Estimated by a model fitted to DFT

compound	method	remark	work of separation [J/m²]
BaGeF6(01-12) (R-3m) with a LaSn3(100) (Pm-3m) overlayer	ML-estimated r²SCAN+rVV10	this method failed a lab check: work of separation	1.18
TaO2(101) (P42/mnm) with a SrTl(110) (Pm-3m) overlayer	ML-estimated r²SCAN+rVV10	-	1.22
BaAu2P4(001) (Fddd) with a Ni3Sn4(100) (C2/m) overlayer	ML-estimated r²SCAN+rVV10	this method failed a lab check: work of separation	2.21
Ta6S(10-1) (C2/c) with a W(110) (Pm-3n) overlayer	ML-estimated r²SCAN+rVV10	-	5.79
Er(0001) (P63/mmc) with a TiGe2(001) (Fddd) overlayer	ML-estimated r²SCAN+rVV10	-	2.99
BiScO3(010) (Cc) with a MoC(10-10) (P-6m2) overlayer	ML-estimated r²SCAN+rVV10	this method failed a lab check: work of separation	1.72
MoSi2(001) (I4/mmm) with a TiRe(100) (Pm-3m) overlayer	ML-estimated r²SCAN+rVV10	-	6.5
Ni3C(10-14) (R-3c) with a HoTl(111) (Pm-3m) overlayer	ML-estimated r²SCAN+rVV10	-	3.5
Pm-3m NbIr3(110) on Fd-3m YPt2(100)	ML-estimated r²SCAN+rVV10	-	4.21
AlF3(01-12) (R-3c) with a ZrC(100) (Fm-3m) overlayer	ML-estimated r²SCAN+rVV10	this method failed a lab check: work of separation	0.45
RbDyO2(10-14) (R-3m) with a Gd2BiO2(103) (I4/mmm) overlayer	ML-estimated r²SCAN+rVV10	this method failed a lab check: work of separation	0.89
C2/m Ga2O3(100) on R-3m KNdS2(10-14)	ML-estimated r²SCAN+rVV10	-	0.52
Immm Rb2PtS2(001) on C2/c YNbO4(010)	ML-estimated r²SCAN+rVV10	-	0.41
Sr2Nb5O9(001) (P4/mmm) with a Pt2Si(112) (I4/mmm) overlayer	ML-estimated r²SCAN+rVV10	-	1.74
MoO2(10-1) (P21/c) with a FeNi3(110) (Pm-3m) overlayer	ML-estimated r²SCAN+rVV10	-	2.45
AgGaS2(110) (I-42d) with an YOF(0001) (R-3m) overlayer	ML-estimated r²SCAN+rVV10	-	0.33
Fm-3m Au(111) on Fddd InOF(100)	ML-estimated r²SCAN+rVV10	this method failed a lab check: work of separation	0.86
ZrSiS(001) (P4/nmm) with a NbAs2(10-1) (C2/m) overlayer	ML-estimated r²SCAN+rVV10	-	0.72
Ti(0001) deposited on Si-terminated Ti3SiC2(0001)	ML-estimated r²SCAN+rVV10	this method has passed no lab check, and failed one on pairs that react	4.74
Ba(110) on AlF3(01−12) (rhombohedral trifluoride structure)	ML-estimated r²SCAN+rVV10	this method failed a lab check: a work of adhesion's change between two substrates	0.92
NdScO3(101) (Pnma) with a ScPt3(100) (Pm-3m) overlayer	ML-estimated r²SCAN+rVV10	this method failed a lab check: work of separation	2.27
SnO(001) (P4/nmm) with a Hf3Ge(100) (P42/n) overlayer	ML-estimated r²SCAN+rVV10	this method failed a lab check: work of separation	1.29
Mo5Si3(110) (I4/mcm) with a Ta5Ge3(110) (I4/mcm) overlayer	ML-estimated r²SCAN+rVV10	-	5.48
In(001) (I4/mmm) with a VNi3(001) (I4/mmm) overlayer	ML-estimated r²SCAN+rVV10	-	2.88
Ti3AlC(110) (Pm-3m) with a WC(11-20) (P-6m2) overlayer	ML-estimated r²SCAN+rVV10	-	5
Bi(0001) deposited on Mo5Si3(101)	ML-estimated r²SCAN+rVV10	this method has passed no lab check, and failed one on pairs that react	1.75
Fe(110) on Ta2B(101) (CuAl2 structure)	ML-estimated r²SCAN+rVV10	this method has passed no lab check, and failed one on pairs that react	4.78
Au(110) (Fm-3m) with a Nb6C5(110) (C2/m) overlayer	ML-estimated r²SCAN+rVV10	-	3.05
Zr3Si(100) (P42/n) with a Ti2InN(0001) (P63/mmc) overlayer	ML-estimated r²SCAN+rVV10	-	3.68
Co2MnSn(111) (Fm-3m) with a Ni3Se2(10-11) (R32) overlayer	ML-estimated r²SCAN+rVV10	-	2.58
Pm-3m VIr3(100) on I4/mcm SrS2(001)	ML-estimated r²SCAN+rVV10	this method failed a lab check: work of separation	3.32
Fm-3m SrF2(110) on F-43m YPtSb(110)	ML-estimated r²SCAN+rVV10	-	0.76